These calculated values have been blurred a little, so none is exact

3C-SiC in No. 216, P_Si–B_Si center / approximate HSE / binding energy (positive if they attract) (B_Si(-1) + P_Si(+1) → B_Si–P_Si(0)) 0.8 eV